Within ML-r2SCAN+rVV10, orthorhombic InBe$_{2}$SbSe$_{2}$ (Imm2) is found to have an estimated band-gap energy of 1.15 eV.

A vacancy on the oxygen sublattice (VO) in orthorhombic Ag$_{2}$H$_{2}$P$_{2}$O$_{7}$ (Fddd) was studied in ML-hybrid DFT (HSE06) (remark: further charges may be stable), where its (+/0) donor level above the valence band equals 0.97 eV.

the Rh (110)/1L-PbI$_{2}$ contact was studied in ML-r2SCAN+rVV10 with HSE06 band edges (remark: this method failed a lab check), where its electron barrier height equals 0.86 eV.

Within ML-r2SCAN+rVV10 with HSE06 band edges, Ga (010) bonded to HfSiO$_{4}$ (100) is found to have an electron barrier height of 2.51 eV.

BeGa2SiAs4 (Pmn21) was studied in ML-r2SCAN+rVV10, where its bulk modulus B equals 80 GPa.

Pb2(CO3)F2 (P4/mbm) was studied in ML-DFT (r2SCAN), where its effective mass of electrons equals 0.72 m₀.

I-42m Ag2ZnSnS4(001) on R3c BiFeO3(11-20), fit 2 was studied in ML-r2SCAN+rVV10 with HSE06 band edges, where its E$_{v}$(film) - E$_{v}$(substrate) equals 1.51 eV.

Within ML-DFT (r2SCAN), rhombohedral Au$_{2}$Pd$_{2}$La$_{2}$Sr$_{3}$Ba$_{3}$ (R3m) is found to have a plasma frequency ω$_{p}$ of 1.81 eV.

KNbO3/Y0.5Bi0.5ScO3 on SrHf0.25Ti0.75O3(001) was studied in an ML model of a dielectric-dependent hybrid with spin–orbit coupling (remark: this method failed a lab check), where its E$_{c}$(second layer) - E$_{c}$(first layer) equals 2.14 eV.

triclinic Ga$_{3}$Sc (P1) was studied in ML-DFT (r2SCAN), where its electron-phonon resistivity at 300 K equals 30.0 uOhm cm.

Sc2TiCo3 (P63/mmc) was studied in ML-DFT (r2SCAN), where its bulk modulus B equals 127 GPa.

tetragonal Pt$_{2}$Ag$_{3}$ (I4/mmm) was studied in ML-DFT (r2SCAN), where its estimated band-gap energy equals 0.00 eV.